Formula & Symmetry & Functional & Modulus of rigidity (G) [GPa] \\
\hline
Ag2TiAl & Fm-3m & ML-DFT (r2SCAN) & 33.6 \\
SrAgZn2Ge & Imm2 & ML-DFT (r2SCAN) & 31.0 \\
AlNaSe$_{2}$ & Pna2$_{1}$ & ML-DFT (r2SCAN) & 12.2 \\
C$_{6}$Hf$_{5}$Mo & C2/m & ML-DFT (r2SCAN) & 204 \\
rhombohedral AlPt$_{3}$AgTi$_{3}$Si$_{4}$ & R3m, no. 160 & ML-DFT (r2SCAN) & 55 \\
Bi$_{6}$NaZn & C2/m & ML-DFT (r2SCAN) & 8.4 \\
La$_{3}$PtSi$_{2}$ & Pnma & ML-DFT (r2SCAN) & 29.0 \\
S$_{4}$ScZr & P2$_{1}$/c & ML-r²SCAN+rVV10 & 33.8 \\
NbO$_{6}$SrV & Pna2$_{1}$ & ML-DFT (r2SCAN) & 58 \\
Ag$_{3}$AsSe$_{3}$ & R3c & ML-r²SCAN+rVV10 & 9.7 \\
AsB$_{5}$CrTi$_{2}$ & C2/m & ML-DFT (PBEsol) & 173 \\
Zr3Pd4P4 & Immm & ML-DFT (r2SCAN) & 60 \\